A fitted model's guesses for known or invented materials (not calculations):

Q: What does ML-DFT (r2SCAN) give for Ce2SrAsN5 [Pna2_1, #33]?
A: The mean electron mass is 26 m_e.

Q: What does ML-r2SCAN+rVV10 give for ZnSrSe2 [C2/c, #15]?
A: The mean electron mass is 0.25 m_e.

Task: estimate the ML-DFT (r2SCAN) result for Zn3Ba2F10 [Pm, #6].
Answer: mean electron mass 0.5 m_e

Q: What does ML-r2SCAN+rVV10 give for LiSrPS4 [I-4, #82]?
A: The mean electron mass is 1.4 m_e.